Surrogate-model predictions for real and hypothetical materials.

ML-DFT (r2SCAN) gives a CuAl/silicon(110) Schottky contact, with Zn segregated at the interface an interface energy of 1.12 J/m².